* Sn₃W(PO₄)₆ (R3): ML-r2SCAN stiffness matrix element C33 91 GPa
* Ca₂Sc₂Si₃ (Cmcm): ML-r2SCAN stiffness matrix element C33 139 GPa
* Pr₂Mn₃Fe₄Si₅ (I4/mmm): ML-r2SCAN stiffness matrix element C33 175 GPa
* HfZr₂Mn₃GaPd₂ (I4/mmm): ML-r2SCAN stiffness matrix element C33 157 GPa
* Mg₃Ni₄Bi₃Pd₂ (Cmcm): ML-r2SCAN+rVV10 stiffness matrix element C33 135 GPa
* TiNi₂Ga₃ (P4/mmm): ML-r2SCAN stiffness matrix element C33 194 GPa
* Sc2AuGe6 (Cmmm): ML-r2SCAN stiffness matrix element C33 153 GPa
* BiH₃ (C2/m): ML-r2SCAN+rVV10 stiffness matrix element C33 23 GPa
* Hf₂ScNi₂ (P4/mbm): ML-r2SCAN stiffness matrix element C33 167 GPa
* Y₃CuB₇ (I4₁md): ML-r2SCAN stiffness matrix element C33 334 GPa
* BaPdAs (I4₁md): ML-r2SCAN stiffness matrix element C33 115 GPa
* Au₄NiSi₂S₇ (P1): ML-r2SCAN stiffness matrix element C33 58 GPa
* ZnMg₄S₅ (C2/m): ML-r2SCAN stiffness matrix element C33 161 GPa
* LaAgSe₂ (P-42₁m): ML-r2SCAN+rVV10 stiffness matrix element C33 75 GPa
* NiCIrPt (P4mm): ML-r2SCAN stiffness matrix element C33 439 GPa
* PtAuZnGa3 (P4/nmm): ML-r2SCAN stiffness matrix element C33 149 GPa